# Values estimated by a neural network for real and hypothetical materials (not calculations)

[ML-r2SCAN meta-GGA] Zn8Li7KP8 in P21/c, #14, evaluated at temperature T = 300 K: cutoff frequency for 50% of the phonon heat transport = 42.1 cm⁻¹